Predictions of a model fitted to DFT for possibly hypothetical materials.

crystal; space group; case; method; surface energy γ [J/m2]
Ca8AgPdAu4; I-42m; (110) surface; ML-DFT (r2SCAN); 0.7
Mg8RhPd2; C2/m; (131) surface; ML-DFT (r2SCAN); 1.0